Estimates, from a fitted model

# ML-estimated highest phonon frequency [cm-1]; ML-estimated Debye temperature [K]; ML-estimated formation enthalpy per atom [eV/atom]
CoSbN (F-43m) = 626 460 -0.01
NdSbPd = 170 240 -1.19
Eu2Zr2BN2Cl9 = 834 220 -2.16
GdTi3(GaO3)4 = 743 540 -2.83
Li2ZnW2N2O13 = 1455 310 -1.44
Cu(HS)2 = 2461 290 -0.22
Al2ZnH8 = 2166 370 -0.02
TbTiPO6 = 1112 520 -3.28
Yb0.5Eu0.5Pd3 = 201 230 -0.70
Sr2Fe0.26Ni0.74TeO6 = 754 400 -2.28
K2LiB0.99Cr0.01F6 = 972 340 -3.20
Y3Co2Bi3W3O17 = 808 330 -2.29
InAs0.72P0.28 (F-43m) = 301 260 -0.32
PSn2Ba4 = 241 160 -0.86
CuS2Br = 400 210 -0.28
Co0.0566Fe2.7734O4 = 642 570 -1.69
CaCo3As2O10 = 885 450 -1.74
Sm4Nb2O11 = 809 430 -3.54
CsK2Fe3As4ClSe14 = 336 170 -0.52
Mg0.994Al0.003Rh0.76O5.241 (Fd-3m) = 933 410 -1.11
PdMgO2 = 630 510 -1.82
Ag2Zn(PO3)4 = 1264 370 -2.07
Ru0.9Br0.1S1.95 = 459 500 -0.65
NiTeAsO = 556 210 -0.61